crystal, functional, remark, estimated E_Tauc [eV]
amorphous Sb38Ti11Se51, ML-r²SCAN with HSE06's shift, a learned potential made the glass; this method failed a lab check, 1.13